Within ML-r²SCAN, a-Si0.53Sc0.25Mg0.22O1.37N0.19 (remark: a learned potential made the glass) is found to have a formation energy E_f of -2.9 eV atom⁻¹.
Within ML-r²SCAN, amorphous Sr70Si25Mg5 oxide (remark: a learned potential made the glass) is found to have a formation energy E_f of -3.1 eV atom⁻¹.
Within ML-r2SCAN+D3, amorphous As11Ge10Se79 (remark: a learned potential made the glass) is found to have a formation energy E_f of 0.0 eV atom⁻¹.
a-Se65Ge18Te12Si5 was studied in ML-r2SCAN+D3 (remark: a learned potential made the glass), where its formation energy E_f equals -0.1 eV atom⁻¹.
a-SiO2-SrO (molar ratio 88:12) was studied in ML-r²SCAN (remark: a learned potential made the glass), where its formation energy E_f equals -3.0 eV atom⁻¹.
Within ML-r2SCAN+D3, a-Te51Be25Ga13Si11 (remark: a learned potential made the glass) is found to have a formation energy E_f of -0.4 eV atom⁻¹.
Within ML-r²SCAN, a-SrO–SiO2–Ta2O5 (54.3 mol% SrO, 37 mol% SiO2, 8.7 mol% Ta2O5) (remark: a learned potential made the glass) is found to have a formation energy E_f of -3.2 eV atom⁻¹.
a-S35Ge32Sb25Se8 was studied in ML-r2SCAN+D3 (remark: a learned potential made the glass), where its formation energy E_f equals -0.1 eV atom⁻¹.